Estimates, from a fitted model

ML-estimated band gap [electron volts]:
ZnInGaSe0.04S3.96 | 3.16
Ni4SeO3 | 1.75
Sr2YInTe5 | 1.42
Pr0.2La0.8BiTeO6 | 3.19
NaZnN | 1.43
titanium yttrium oxide (Ti0.95Y0.05O2) | 3.28
Cs19Hg7H19Se19N4O4 | 1.81
AsS0.75O0.25 | 2.24
SbI5 | 1.55
Ag2SrGe2F12 | 5.14
HPbClS | 3.01
Ag2CdGe0.01Si0.99S4 | 2.71
scandium thallium rubidium telluride (ScTl0.99Rb0.01Te2) | 0.62
strontium samarium iron oxide (Sr2Sm2Fe4O11) (space group Pmmm, No. 47) | 1.87
sodium chromium cerium telluride (NaCr4CeTe8) | 0.18
cadmium gallium indium selenide (CdGaInSe4) | 2.12
lithium europium titanium sulfide (Li2EuTiS4) | 1.91
Cu0.08Ag0.02HfSe2 | 1.07
Y2Mn(SeO)2 | 2.16
Sr3BPS7 | 3.15
BaS2O7 | 7.87
tantalum titanium lead oxide (Ta2Ti2PbO11) | 3.03
NiCu2GeSe4 | 1.12
CsP0.95Ta0.05H2O4 (space group P2_1/m, No. 11) | 6.30
praseodymium strontium oxide (Pr10Sr6O21) | 4.57
beryllium zinc selenide (Be0.05Zn0.95Se) | 2.79
Li4.11Al0.89TeO6 | 5.06
Na0.2Sr3Li1.8S4O12 (space group P-1, No. 2) | 5.51
Co2Si0.8Sn0.2Se4 | 1.03
Dy2O2.94Se0.06 | 4.74
KNbS3 | 1.19
NbAg6O5Cl | 2.08